Machine-learning estimates, not calculations

- film of rock-salt NaI (100) on tetragonal FeF2 (001): ML-estimated r2SCAN+rVV10 work of separation 0.9 J/m²
- film of tetragonal WSi2 (001) on orthorhombic CaTi2O4 (010): ML-estimated r2SCAN+rVV10 work of separation 2.9 J/m²
- film of L21 Co2MnAl (100) on cubic YSb (100): ML-estimated r2SCAN+rVV10 work of separation 2.2 J/m²
- film of C49 ZrSi2 (010) on orthorhombic Ir3Si4 (100): ML-estimated r2SCAN+rVV10 work of separation 3.6 J/m²
- film of orthorhombic Zr2Se (010) on cubic ZrO2 (111): ML-estimated r2SCAN+rVV10 (remark: this method failed a lab check: work of separation) work of separation 2.2 J/m²
- film of hexagonal NbN (10-10) on orthorhombic Nb3B4 (001): ML-estimated r2SCAN+rVV10 work of separation 3.7 J/m²
- Im-3m Ta(110) on Cmcm TiSi2(021): ML-estimated r2SCAN+rVV10 work of separation 4 J/m²
- Sn(100) on ZnF2(100) (rutile structure): ML-estimated r2SCAN+rVV10 (remark: this method has passed no lab check, and failed one on pairs that react) work of separation 0.3 J/m²
- film of bcc Mo (100) on orthorhombic Pd3S (110): ML-estimated r2SCAN+rVV10 work of separation 4.4 J/m²
- film of hexagonal ZrNi3 (10-11) on SiO2 (001) (P41212): ML-estimated r2SCAN+rVV10 (remark: this method failed a lab check: work of separation) work of separation 2.7 J/m²
- Fm-3m VN(100) on Pm-3m ScPd3(100): ML-estimated r2SCAN+rVV10 work of separation 2.7 J/m²
- film of fcc Cu (100) on ferroelectric orthorhombic ZrO2 (210): ML-estimated r2SCAN+rVV10 (remark: this method failed a lab check: work of separation) work of separation 1.2 J/m²
- film of hexagonal ScB2 (0001) on tetragonal Mo2B (211): ML-estimated r2SCAN+rVV10 work of separation 6.1 J/m²
- film of tetragonal TaMoN (001) on monoclinic Nb6C5 (11-1): ML-estimated r2SCAN+rVV10 work of separation 2.6 J/m²
- film of hexagonal Hf5Al3N (0001) on fcc Ag (111): ML-estimated r2SCAN+rVV10 work of separation 2.7 J/m²
- film of hexagonal Zn (0001) on stannite Ag2ZnSnS4 (001): ML-estimated r2SCAN+rVV10 (remark: this method failed a lab check: work of separation) work of separation 0.8 J/m²